Surrogate-model predictions

formula & space group & system & method & remark & result \\
\hline
α-Al2O3 & R-3c & Te_O substitution paired with substitutional Ti on the Al sublattice & estimated HSE06 & - & binding energy (positive if they attract) (Fermi level at the valence band's top) -0.92 eV \\
4H-SiC & - & Mg at a site normally held by Si adjacent to the Li interstitial & ML-HSE06 & - & binding energy of the -1 complex 1.63 eV \\
wurtzite GaN & P63mc & Al at a site normally held by Ga next to the Nb-on-Ga substitution & ML-estimated HSE06 & - & pair binding energy at total charge +2 0 eV \\
monoclinic HfO2 & - & nearest-neighbour configuration of one C atom in place of a host O atom and Re on the Hf sublattice & estimated HSE06 & shallow levels aren't counted & E(+6/+5) − E_VBM 1.67 eV \\
wurtzite AlN & - & Cl_N substitutional defect in the first coordination shell of As at a site normally held by N & estimated HSE06 & shallow levels aren't counted & transition level above valence band (+4/+3) 0 eV \\
diamond cubic silicon & Fd-3m, #227 & substitutional vanadium atom adjacent to a substitutional gallium atom & ML-predicted HSE06 & - & complex binding energy for Ga_Si′ + vanadium_Si^{•} → (Ga_Si-vanadium_Si)^{×} (positive if bound) 0.86 eV \\
Ga2O3 & C2/m & Sr_Ga–V_Ga complex in charge state -4, β-phase & surrogate r2SCAN & - & migration barrier 2.37 eV \\
monoclinic ZrO2 & P21/c & nearest-neighbor pair of Ta at a Zr site and Ba in place of one Zr atom & surrogate HSE06 & shallow levels aren't counted & transition level above valence band (+1/-1) 1.43 eV \\
ZB GaAs & - & Ge atom occupying a Ga site paired with Y substituting for Ga & ML-HSE06 & - & binding energy of the neutral pair 0.03 eV \\
low quartz (SiO2) & - & F substituting for O and S at a site normally held by O on neighbouring sites & ML-estimated HSE06 & - & binding energy evaluated at the conduction band's bottom 0.72 eV \\
diamond (C) & - & Au on C's site next to P on C's site & surrogate HSE06 & - & complex binding energy with E_F at the conduction band's bottom 3.32 eV \\